# Predictions of a model fitted to DFT for possibly hypothetical materials (not simulated directly)

ML-r2SCAN+rVV10 run on P-421c Pd4S(100) on Pnma Sb2S3(100) finished: shortest interatomic distance across the interface = 2.28 Å
ML-r2SCAN+rVV10 run on rhombohedral Sb (0001)/orthorhombic Sr₂Sn (100) finished: shortest interatomic distance across the interface = 2.99 Å
ML-r2SCAN+rVV10 run on P63/mmc MoTe2(0001) on Pm-3m ThTe(110) finished: shortest interatomic distance across the interface = 3.23 Å
ML-r2SCAN+rVV10 run on I41/amd In2S3(001) on P63/mmc BaAgSb(10-12) finished: shortest interatomic distance across the interface = 2.59 Å
ML-r2SCAN+rVV10 run on P-6m2 WC(10-10) on Pbam Sb2Al4O9(100) finished: shortest interatomic distance across the interface = 2.55 Å
ML-r2SCAN+rVV10 run on cubic MgAl₂O₄ (100)/hexagonal GdInO₃ (101̄0) finished: shortest interatomic distance across the interface = 1.82 Å
ML-r2SCAN+rVV10 run on hexagonal ScTe (101̄0)/hexagonal MoTe₂ (0001) finished: shortest interatomic distance across the interface = 3.55 Å
ML-r2SCAN+rVV10 run on tetragonal CoPt (100)/hexagonal Ba₄Ta₂O₉ (0001) finished: shortest interatomic distance across the interface = 2.16 Å
ML-r2SCAN+rVV10 run on hexagonal WS₂ (0001)/cubic CsBr (110) finished: shortest interatomic distance across the interface = 3.55 Å
ML-r2SCAN+rVV10 run on L12 NbRh₃ (100)/C15 NdPt₂ (111), coincidence cell 3 finished: shortest interatomic distance across the interface = 2.64 Å
ML-r2SCAN+rVV10 run on hexagonal Hf (0001)/cubic ZnGa₂O₄ (100) finished: shortest interatomic distance across the interface = 2.03 Å
ML-r2SCAN+rVV10 run on hexagonal WSe₂ (0001)/SiC (110) [F4̄3m] finished: shortest interatomic distance across the interface = 3.12 Å